Surrogate-model predictions

[estimated HSE06] 2H-WS2, one In atom in place of a host W atom immediately neighbouring Mg at a site normally held by W: complex binding energy with E_F at the conduction band's bottom = -1.86 eV
[ML-predicted HSE06] cubic GaP, Nb on Ga's site next to a vacancy of Ga: association energy for Nb_Ga(+1) + v_Ga(-2) → Nb_Ga–v_Ga(-1) = 1.62 eV
[surrogate HSE06] monoclinic HfO2, Li substituting for Hf and a single Be atom replacing Hf on neighbouring sites (remark: shallow levels aren't counted): transition level above valence band (0/-1) = 1.04 eV
[surrogate HSE06] BAs, Na_B with a neighbouring V_B [-1], zinc-blende: hopping barrier for long-range diffusion = 3.67 eV
[ML-predicted HSE06] hexagonal La2O3 (space group P-3m1), complex of an extra Na atom between lattice sites and substitutional Ca on the La site at nearest-neighbour separation (remark: shallow levels aren't counted): transition level above valence band (-1/-2) = 5.29 eV
[ML-estimated HSE06] SiGe, ordered as zinc blende (the real alloy is random), P atom occupying a Si site beside substitutional O on the Ge sublattice (remark: shallow levels aren't counted): transition level above valence band (+1/0) = 0.77 eV
[surrogate r2SCAN] HfSiO4 (space group I41/amd), interstitially diffusing As, q = 0, zircon-type: activation energy for migration = 0.57 eV
[ML-HSE06] α-Al2O3, F on O's site next to interstitial K (remark: shallow levels aren't counted): energy of the +2/0 transition above the valence band top = 6.64 eV
[ML-estimated HSE06] germanium, P_Ge-S_Ge pair: equilibrium binding energy at mid-gap = 0.84 eV
[ML-estimated HSE06] GaAs (space group F-43m), sodium hopping via vacancies, zinc-blende, on Ga's site, paired with a vacancy of Ga, charge -5: migration barrier = 2.12 eV
[estimated HSE06] β-Si3N4, Ca on Si's site next to a vacancy of N (remark: shallow levels aren't counted): (-2/-3) level measured from the valence band maximum = 4.72 eV
[ML-predicted HSE06] In0.5Ga0.5As, with In and Ga in alternate (001) planes (the real alloy is mostly random), Li at a Ga site paired with Ni in place of one In atom: binding energy (positive if they attract) (between neutral defects) = 0.41 eV
[ML-estimated HSE06] wurtzite ZnO, Zn vacancy beside C at an O site (remark: shallow levels aren't counted): 0/-2 level, VBM-referenced = 2.51 eV
[ML-predicted HSE06] rhombohedral LaAlO3, Hf at a site normally held by Al and Sn on the Al sublattice on neighbouring sites: defect-pair binding energy for Hf_Al(+1) + Sn_Al(0) + e⁻ → Hf_Al–Sn_Al(0) = 0.2 eV
[ML-predicted HSE06] fluorite CaF2, Ge interstitial in charge state 0: migration barrier = 0.78 eV
[ML-estimated HSE06] InGaZnO4 (space group P2/m), single Cr interstitial adjacent to P at a site normally held by Zn, an ordered alloy: binding energy (Fermi level at mid-gap) = -0.97 eV
[estimated r2SCAN] Ru, Hf_Ru bound to a nearest-neighbour Ru vacancy, hcp: migration barrier = 2.53 eV
[ML-estimated HSE06] wurtzite AlN (space group P63mc), H interstitial next to the Li interstitial: charge-neutral pair binding energy = 4.19 eV
[ML-predicted HSE06] bulk 2H-WSe2, 1NN complex of a single Te atom replacing Se with I substituting for Se: binding energy when E_F lies at mid-gap = -0.08 eV
[surrogate hybrid DFT (HSE06)] 4H-silicon carbide (space group #186), vanadium in an interstitial position neighboring Ti incorporated on the Si sublattice (remark: shallow levels aren't counted): acceptor level (0/−1) below Ec = 0.46 eV
[ML-predicted HSE06] α-quartz SiO2, silver at a silicon site paired with a copper atom at an interstitial site (remark: shallow levels aren't counted): +1/0 charge-state transition energy above the VBM = 2.03 eV
[ML-estimated r2SCAN] ZnS, Zr on Zn moving with a neighbouring V_Zn [0], zinc-blende: diffusion barrier = 1.57 eV
[ML-HSE06] monoclinic ZrO2, complex of one Cd atom in place of a host Zr atom and the V_Zr defect at nearest-neighbour separation: neutral complex dissociation energy = 1.08 eV
[ML-HSE06] β-Ga2O3, complex of a Hf atom occupying a Ga site and an extra, interstitial F atom: charge-conserving binding energy for Hf_Ga(+1) + F_i(-1) → Hf_Ga–F_i(0) = 1.01 eV